Estimated by a model fitted to DFT

Compound & Symmetry & Case & Functional & Remark & ε(1−/3−) − E$_{v}$ [eV] \\
\hline
HfO2 & Pca21 & Mg on Hf's site next to interstitial Cu & surrogate hybrid DFT (HSE06) & shallow levels aren't counted & 5.37 \\